Estimated by a model fitted to DFT

Within ML-estimated HSE06 hybrid DFT, the H(i)-N(i) associate in CaF2 (calcium fluoride) (Fm-3m) (remark: shallow levels aren't counted) is found to have a (0/-2) defect level above the top of the valence band of 7.25 eV.